Task: estimate the ML-r2SCAN+U and HSE06 result for Mg6Ti2O9 [C2/m].
Answer: optical dielectric constant 3.48

Q: What does ML-r2SCAN+rVV10 give for a trigonal Sb2Te(0001)/tetragonal Ba3SiO5(110) stack, lattice match 2 (remark: this method failed a lab check)?
A: The work of separation is 0.58 J/m^2.

Q: What does ML-r2SCAN give for trigonal B3O4Zn [P3m1, no. 156]?
A: The predicted bandgap energy is 1.76 eV.

Q: What does ML-r2SCAN+rVV10 give for the interface between V(110) and B-terminated Mo2B(001) (remark: this method failed a lab check)?
A: The work of separation is 5.73 J/m^2.